ML-r²SCAN+rVV10 shifted to the HSE06 gap gives Ca2Sn3Si3O11 (space group P-6) an estimated absorption onset relative to the band gap of 0.25 eV.
ML-DFT-r2SCAN predicts that BaGe(VO₄)₂ (space group C2/m) has an electron polaron binding energy of 315 meV.
ML-DFT-r2SCAN predicts that TiSn₂Nb₃ (space group P4/mmm) has a reflectance at 550 nm of 53 %.
ML-r²SCAN+U predicts that CoGeO3 (space group R3c) (at 300 K) has a heat-capacity-weighted anharmonic phonon linewidth as a percentage of frequency of 1.4.
ML-DFT-r2SCAN predicts that Li₃AgMg (space group R3m) has a cell volume per atom of 18 Å^3/atom.
ML-r²SCAN+rVV10 predicts that Gd3Ti5Ga2Cu (space group Fd-3m) has a CIELAB lightness of 78.
ML-DFT-r2SCAN gives V₄W₄Mo₃ (space group I4/mmm) a reflectance at 550 nm of 57 %.
ML-HSE06 + spin-orbit coupling gives InP/Ga₀.₆₈₇₅Al₀.₃₁₂₅As, (001) orientation, at the in-plane lattice constant of GaAs an estimated band gap E_g of InP of 1.4 eV.